{"formula": "La2Si2ON4", "sg": "#4", "case": "(10-1) slab, from the bulk band edges", "xc": "ML-r2SCAN", "ionization energy [eV]": 3.77}
{"formula": "NaPdF5", "sg": "#15", "case": "(010) slab, from the bulk band edges", "xc": "ML-r2SCAN", "ionization energy [eV]": 8.64}
{"formula": "KGeO(AsO4)", "sg": "#64", "case": "(101) slab, from the bulk band edges", "xc": "ML-r2SCAN", "ionization energy [eV]": 7.04}
{"formula": "Ba2Mg(YO3)2", "sg": "R-3m", "case": "(10-11) surface, from the bulk band edges", "xc": "ML-r2SCAN", "ionization energy [eV]": 3.98}
{"formula": "LaAlO3", "sg": "P21/m", "case": "(001) surface, from the bulk band edges", "xc": "ML-HSE06", "ionization energy [eV]": 6.80}
{"formula": "CsCrNb2O7", "sg": "P21/c", "case": "(001) surface, from the bulk band edges", "xc": "ML-r2SCAN+U", "ionization energy [eV]": 5.35}
{"formula": "BaGe(PO4)2", "sg": "#12", "case": "(100) slab, from the bulk band edges", "xc": "ML-HSE06", "ionization energy [eV]": 10.30}
{"formula": "CrO3", "sg": "#7", "case": "(010) slab, from the bulk band edges", "xc": "ML-HSE06", "ionization energy [eV]": 9.62}